Machine-learning estimates, not calculations

Calculations on cadmium in place of one tin atom paired with substitutional manganese on the tin sublattice in rutile SnO2 (P42/mnm) with ML-HSE06 yield a binding energy (positive if they attract) (between neutral defects) of 1.54 eV.

With ML-HSE06, we obtain for Cl at a site normally held by O immediately neighbouring Ta on the Zn sublattice in wurtzite ZnO (P63mc) a binding energy, neutral complex from neutral partners of -0.73 eV.

Calculations on the 1NN complex of the Ga monovacancy with Cl on the As sublattice in CuAu-type InGaAs2 (an ordered alloy) with ML-predicted HSE06 yield a complex binding energy, Cl_As(+2) + v_Ga(-3) → Cl_As–v_Ga(-1) of 2.57 eV.

Calculations on In replacing a Ge atom paired with a Zn atom occupying a Ge site in alpha-Ge with ML-HSE06 yield a binding energy of the -3 complex of -0.88 eV.

Calculations on a complex of the O monovacancy and the H_i defect at nearest-neighbour separation in alpha-quartz SiO2 (P3221) with ML-predicted HSE06 yield a binding energy (positive if they attract) (between neutral defects) of 1.08 eV.

Calculations on tellurium substituting for oxygen beside substitutional silicon on the tin sublattice in alpha-SnO (P4/nmm) with ML-estimated HSE06 yield a binding energy when E_F lies at the conduction band's bottom of 0.35 eV.

With ML-predicted HSE06, we obtain for interstitial Cu beside a Lu atom occupying a Cu site in cuprite Cu2O an equilibrium binding energy at the conduction band's bottom of 0.84 eV.

With ML-estimated HSE06, we obtain for a Cu atom occupying a B site next to a B vacancy in h-BN (P63/mmc) a complex binding energy with E_F at mid-gap of 1.74 eV.

With ML-HSE06, we obtain for Fe occupying one Mo site paired with a single Si atom replacing Mo at nearest-neighbour distance in 2H-MoS2 a complex binding energy, Fe_Mo(0) + Si_Mo(-2) → Fe_Mo–Si_Mo(-2) of -0.12 eV.

With ML-HSE06, we obtain for Y occupying one Zr site adjacent to interstitial O in monoclinic ZrO2 a binding energy associated with Y_Zr(0) + O_i(+2) → Y_Zr–O_i(+2) of 0.77 eV.

Calculations on Ge substituting for C with the C interstitial as its nearest neighbour in 4H-SiC (P63mc) with ML-HSE06 yield a binding energy (positive if they attract) (Ge_C(+1) + C_i(+2) + h⁺ → Ge_C–C_i(+4)) of 1.01 eV.

With estimated HSE06, we obtain for the Cu_Ge-Mg_Ge pair in quartz-type GeO2 a binding energy evaluated at mid-gap of 1.55 eV.

Calculations on a complex of a Ni atom occupying a Ge site and P at a Ge site in zinc-blende SiGe (an ordered alloy) with surrogate HSE06 yield a binding energy (positive if they attract) (Fermi level at the conduction band's bottom) of 0.66 eV.

Calculations on S on O's site next to interstitial Fe in anatase TiO2 (I41/amd) with estimated HSE06 yield a charge-conserving binding energy for S_O(+4) + Fe_i(+2) → S_O–Fe_i(+6) of -0.56 eV.

With surrogate HSE06, we obtain for Cl occupying one As site with a vacancy on the B sublattice as its nearest neighbour in zinc-blende BAs a binding energy, neutral complex from neutral partners of 3.65 eV.

With ML-estimated HSE06, we obtain for a lutetium atom occupying a hafnium site next to an oxygen vacancy in HfZrO4 (Pc) (an ordered alloy) a binding energy with pair and constituents neutral of 3.72 eV.

With ML-HSE06, we obtain for the nearest-neighbour configuration of a single Sn atom replacing Ga and Ta on the Ga sublattice in beta-Ga2O3 a binding energy (attraction positive) for Sn_Ga(+1) + Ta_Ga(+1) → Sn_Ga–Ta_Ga(+2) of -0.35 eV.

Calculations on a nearest-neighbor pair of interstitial Ga and Ge on the Ga site in wurtzite GaN with estimated HSE06 yield an energy released by the reaction Ge_Ga(+1) + Ga_i(+1) + 2 e⁻ → Ge_Ga–Ga_i(0) of 0.37 eV.

With ML-estimated HSE06, we obtain for the Co_i-Fe_i complex in diamond cubic Si a binding energy of the pair in charge state +1 of 0.28 eV.

With ML-predicted HSE06, we obtain for the first-neighbour pair formed by one P atom in place of a host Sr atom and an interstitial H atom in antiferrodistortive SrTiO3 a binding energy of the complex formed via P_Sr(-1) + H_i(+1) → P_Sr–H_i(0) of 1.07 eV.

Calculations on the 1NN complex of substitutional Na on the In site with Na on the Ga sublattice in InGaZnO4 (P2/m) (an ordered alloy) with ML-estimated HSE06 yield a charge-neutral pair binding energy of 1.18 eV.

With ML-estimated HSE06, we obtain for a vacancy of As next to interstitial Cl in zinc-blende GaAs a binding energy associated with v_As(+1) + Cl_i(+1) → v_As–Cl_i(+2) of 1.59 eV.

With ML-estimated HSE06, we obtain for Y at an In site beside W on the In site in bixbyite In2O3 (Ia-3) a binding energy evaluated at the conduction band's bottom of 0.1 eV.

Calculations on Ti on Al's site next to interstitial H in θ-Al2O3 with ML-predicted HSE06 yield a binding energy (positive if they attract) (Fermi level at the valence band's top) of -0.57 eV.